Compound & Symmetry & System & Theory & Remark & (0/-1) thermodynamic transition level above the valence band edge [eV] \\
\hline
In7GaAs8 & F-43m & Mg on In's site & ML-r2SCAN+rVV10 with HSE06 band edges & further charges may be stable & 0.03 \\
Li2P2Se6 & C2/m & Se on P's site & ML-HSE & further charges may be stable & 1.13 \\
RbMg2HP2O8 & P-1 & substitutional nitrogen impurity at the oxygen site & ML-HSE & further charges may be stable & 3.04 \\
magnesium germanium arsenide & I-42d & antisite germanium on the arsenic sublattice & ML-DD-RSH-CAM & further charges may be stable & 0.77 \\
silicon disulfide & Ibam & substitutional aluminum impurity at the silicon site & ML-HSE & further charges may be stable & 0.70 \\
AuAsO4 & C2/c & substitutional nitrogen impurity at the oxygen site & ML-HSE & further charges may be stable & 2.81 \\
disilicon dinitride oxide & R-3m & interstitial oxygen & ML-HSE & further charges may be stable & 3.03 \\
Li5AlHF7 & P213 & Li on H's site & ML-DD-RSH-CAM & further charges may be stable & 8.04 \\
B2O3NH3 & R3 & antisite boron on the nitrogen sublattice & ML-HSE & further charges may be stable & 4.81 \\
PKU-5 (Al4B6O15) & - & interstitial B & ML-DD-RSH-CAM & further charges may be stable & 6.31 \\
MgSi2O2N2 & Pbcn & vacancy on the magnesium sublattice & ML-DD-RSH-CAM & further charges may be stable & 1.96 \\
zinc metastannate & R-3c & interstitial hydrogen atom & ML-DD-RSH-CAM & further charges may be stable & 5.09 \\
Cu2SiS3 & Cmc2_1 & substitutional fluorine impurity at the sulfur site & ML-r2SCAN with HSE06 band edges & further charges may be stable & 1.31 \\
gamma-Sr2GeSe4 & - & substitutional antimony impurity at the germanium site & ML-r2SCAN+rVV10 with HSE06 band edges & further charges may be stable & 1.99 \\
Cu2Al2Te3Se & C2 & Cu vacancy & ML-r2SCAN+rVV10 with HSE06 band edges & further charges may be stable & 0.05 \\
magnesium diselenite & Pbcn & substitutional chlorine impurity at the oxygen site & ML-DD-RSH-CAM & further charges may be stable & 3.60 \\
SnO2 & Pbcn & Zn on Sn's site & ML-r2SCAN with HSE06 band edges & further charges may be stable & 1.37 \\
HfCa2O4 & Fddd & substitutional carbon impurity at the oxygen site & ML-HSE & further charges may be stable & 3.31 \\
CuBa2O2Br & R-3m & interstitial bromine & ML-r2SCAN with HSE06 band edges & further charges may be stable & 1.45 \\
Sr7Zr(BO3)6 & R-3 & Li on Sr's site & ML-DD-RSH-CAM & further charges may be stable & 2.53 \\
Zr4Ce2Ba9Te2Se4S15 & P-1 & antisite zirconium on the sulfur sublattice & ML-r2SCAN with HSE06 band edges & further charges may be stable & 1.26 \\
Tm3B5O12 & Pmna & substitutional carbon impurity at the oxygen site & ML-HSE & further charges may be stable; 4f levels left out & 2.85 \\
GaB3Sb4 & P-43m & substitutional magnesium impurity at the gallium site & ML-DD-RSH-CAM & further charges may be stable & 0.02 \\